ML estimates for materials that may not exist (not first-principles results):

Formula	Symmetry	Method	Average phonon frequency [cm⁻¹]
Dy2CrOsPbO9	C2, #5	ML-DFT-r2SCAN	332